TcReTl₂S₄ in P1 / ML-r2SCAN+rVV10 shifted to the HSE06 gap / index of refraction for c-polarized light (589 nm): 3.9